Neural-network predictions for real and hypothetical materials (not simulated directly).

ML-r2SCAN+rVV10 predicts that Pm-3m LaSn3(100) on I-42d CuGaSe2(110) has a shortest distance across of 2.7 Å.

ML-HSE06+D3 predicts that Sr<sub>2</sub>Bi<sub>2</sub>Se<sub>5</sub> in P-3m1 has a volume of 28 Å³/atom.